Output of a DFT surrogate for known or invented materials (not calculations)

Compound; Space group; Functional; Remark; Highest-frequency Γ mode without LO–TO splitting [cm^-1]
monoclinic YKSiS4; C2, No. 5; ML-r2SCAN+rVV10; without LO-TO splitting; 564
tetragonal copper antimony disulphide (CuSbS2); I-42d, No. 122; ML-r2SCAN meta-GGA; without LO-TO splitting; 306
tetragonal Sn2PbF6; P4/mbm, No. 127; ML-r2SCAN+rVV10; without LO-TO splitting; 450
monoclinic Hf8H8Br2CoN2Ga2; C2/c, No. 15; ML-r2SCAN+rVV10; without LO-TO splitting; 1470